Formula	Functional	Remark	Work of separation [J/m²]
HfO2(010) (Pbca) on top of rhombohedral AgScO2(01-12), fit 2	ML-r2SCAN+rVV10	this method failed a lab check	1.7
hexagonal WC(10-10) on top of orthorhombic BiGaO3(001), fit 2	ML-r2SCAN+rVV10	this method failed a lab check	1.2
tetragonal Sn(110) on top of tetragonal PdSe(100)	ML-r2SCAN+rVV10	this method failed a lab check	1.5
cubic NbRuSb(110) on top of tetragonal BaHBr(101)	ML-r2SCAN+rVV10	this method failed a lab check	1.1
orthorhombic YSi(010) on top of cubic CdTe(110), fit 2	ML-r2SCAN+rVV10	this method failed a lab check	1.1
trigonal Sc2C(0001) on top of hexagonal LiNbO2(0001)	ML-r2SCAN+rVV10	this method failed a lab check	0.7
Pmmn Cu3Sn(001) on I4/mcm W5Si3(101), fit 3	ML-r2SCAN+rVV10	this method failed a lab check	2.9
orthorhombic ScAlN2(100) [wurtzite (11-20)] on top of hexagonal BeO(10-10)	ML-r2SCAN+rVV10	this method failed a lab check	1.3
cubic ScS(100) on top of cubic SnTe(100)	ML-r2SCAN+rVV10	this method failed a lab check	0.7
cubic LaNi2(110) on top of orthorhombic Cd2GeAs4(100)	ML-r2SCAN+rVV10	this method failed a lab check	2.3
cubic Co2MnSi(110) on top of monoclinic MgV2O6(001)	ML-r2SCAN+rVV10	this method failed a lab check	1.2
monoclinic MoO2(10-1) on top of cubic LaSn3(111)	ML-r2SCAN+rVV10	this method failed a lab check	1.4
cubic Au(111) on top of tetragonal TiH2(101)	ML-r2SCAN+rVV10	this method failed a lab check	2.1
orthorhombic CsS(011) on top of cubic CdSe(110)	ML-r2SCAN+rVV10	this method failed a lab check	0.3
cubic NiAl(110) on top of monoclinic Ba3As14(010)	ML-r2SCAN+rVV10	this method failed a lab check	1.2
cubic Co2FeAl(111) on top of orthorhombic LaAsTe(100)	ML-r2SCAN+rVV10	this method failed a lab check	2.0
cubic AlP(100) on top of tetragonal LaSF(001)	ML-r2SCAN+rVV10	this method failed a lab check	1.2
tetragonal SrHBr(001) on top of rhombohedral RbLuSe2(10-14)	ML-r2SCAN+rVV10	this method failed a lab check	0.3
cubic TaC(100) on top of cubic SrN2O6(100)	ML-r2SCAN+rVV10	this method failed a lab check	0.8
tetragonal Rb2CaH4(001) on top of tetragonal AlInP2(100) [zincblende (110)]	ML-r2SCAN+rVV10	this method failed a lab check	0.5
cubic Mo(100) on top of hexagonal CdS(11-20)	ML-r2SCAN+rVV10	this method failed a lab check	2.3
orthorhombic Cu3Al(100) on top of cubic Rb2PbCl6(111)	ML-r2SCAN+rVV10	this method failed a lab check	1.3
cubic TlCl(110) on top of rhombohedral Sb2Te3(0001)	ML-r2SCAN+rVV10	this method failed a lab check	0.3
orthorhombic SrBi2Ta2O9(100) on top of tetragonal ZrO2(001)	ML-r2SCAN+rVV10	this method failed a lab check	2.0